# Surrogate-model predictions for materials that may not exist (not simulated directly)

NbPd<sub>3</sub> (No. 166) by ML-r2SCAN → lowest plasmon 9.1 eV
Y<sub>2</sub>Mg<sub>2</sub>Pd (No. 139) by ML-r2SCAN → lowest plasmon 11.5 eV
Hf3TlN (Pm-3m, cubic) by ML-r2SCAN → lowest plasmon 15.2 eV
Ti<sub>3</sub>Fe<sub>5</sub>Be<sub>2</sub> (No. 127) by ML-r2SCAN → lowest plasmon 16.5 eV
Ba<sub>9</sub>Hf<sub>7</sub>Sc<sub>6</sub>PtN<sub>21</sub> (No. 160) by ML-r2SCAN → lowest plasmon 7.0 eV
Sc<sub>4</sub>SiSe<sub>2</sub>S (No. 187) by ML-r2SCAN → lowest plasmon 18.0 eV
LaSe<sub>2</sub>Ge<sub>2</sub> (No. 35) by ML-r2SCAN → lowest plasmon 15.1 eV
Mg3TaBPd15 (Cm) by ML-r2SCAN → lowest plasmon 10.7 eV
Mg4TiZn4FePd3Rh3 (Pm) by ML-r2SCAN → lowest plasmon 13.5 eV
Ca<sub>3</sub>Cu<sub>4</sub>Sb (No. 166) by ML-r2SCAN → lowest plasmon 11.9 eV
Cu<sub>2</sub>CaReO<sub>6</sub> (No. 12) by ML-r2SCAN → lowest plasmon 1.0 eV
Fe<sub>4</sub>Mn<sub>2</sub>AlV (No. 115) by ML-r2SCAN → lowest plasmon 17.4 eV
BaMg<sub>3</sub>Au<sub>2</sub> (No. 12) by ML-r2SCAN → lowest plasmon 8.4 eV
Ca<sub>2</sub>LuCu (No. 99) by ML-r2SCAN → lowest plasmon 10.6 eV
PtCoIrAl (No. 216) by ML-r2SCAN → lowest plasmon 20.3 eV
ScZn<sub>2</sub>Pd<sub>2</sub> (No. 139) by ML-r2SCAN → lowest plasmon 10.9 eV
Y<sub>2</sub>SnN (No. 166) by ML-r2SCAN → lowest plasmon 13.0 eV
Ba2Au3Ga (Pmm2) by ML-r2SCAN → lowest plasmon 8.2 eV
MgRuGa (P4/nmm) by ML-r2SCAN → lowest plasmon 15.9 eV
UAsS (No. 129) by ML-r2SCAN+rVV10 → lowest plasmon 17.6 eV
Mg<sub>4</sub>NiO<sub>3</sub> (No. 55) by ML-r2SCAN → lowest plasmon 5.1 eV
NiSn<sub>6</sub>Si<sub>2</sub> (No. 189) by ML-r2SCAN → lowest plasmon 14.9 eV
Ca<sub>2</sub>Cu<sub>3</sub>NiSn<sub>3</sub> (No. 63) by ML-r2SCAN → lowest plasmon 13.1 eV
Ca<sub>3</sub>Pt<sub>7</sub>Cu<sub>2</sub> (No. 166) by ML-r2SCAN → lowest plasmon 12.0 eV